CoPdGe (cobalt palladium germanide) in No. 189 by ML-r2SCAN -> energy of the lowest non-ferromagnetic order relative to the ferromagnetic state -36 meV per magnetic atom